Task: estimate the ML-r²SCAN result for AgGaO<sub>2</sub> [R-3m].
Answer: estimated VBM–CBM gap 1.14 eV

Q: What does ML-r2SCAN+rVV10 with HSE06 band edges give for orthorhombic Sr<sub>2</sub>Ta<sub>2</sub>O<sub>7</sub>(010) on cubic FeSi(110)?
A: The ΔE<sub>v</sub> (Sr<sub>2</sub>Ta<sub>2</sub>O<sub>7</sub> relative to FeSi) is -3.25 eV.

Q: What does ML-r2SCAN with HSE06 band edges give for the Hf<sub>5</sub>Si<sub>3</sub>/InGaP<sub>2</sub>(110) interface (remark: this method failed a lab check)?
A: The electron Schottky barrier is 0.77 eV.

Q: What does ML-r2SCAN+rVV10 with HSE06 band edges give for Pd(111) on HfO2(111) (baddeleyite structure)?
A: The electron Schottky barrier is 2.46 eV.

Task: estimate the ML-r2SCAN+rVV10 result for the (110) surface of La<sub>4</sub>PtTe<sub>2</sub>S [P2/m].
Answer: E<sub>vac</sub> − E<sub>F</sub> 3.28 eV

Q: What does ML-r2SCAN+rVV10 with HSE06 band edges give for Se on Be's site in Be2TeSe [Cm] (remark: further charges may be stable)?
A: The trap level E<sub>t</sub> − E<sub>v</sub> (0/1−) is 1.59 eV.

Q: What does ML-GW (G₀W₀@HSE06) give for Na<sub>3</sub>Zn<sub>3</sub>In<sub>11</sub>Se<sub>19</sub>S<sub>2</sub> [P-1]?
A: The estimated VBM–CBM gap is 2.09 eV.

Task: estimate the ML-HSE result for Zn<sub>6</sub>As<sub>3</sub>PS<sub>12</sub> [P2<sub>1</sub>].
Answer: high-frequency dielectric constant 5.52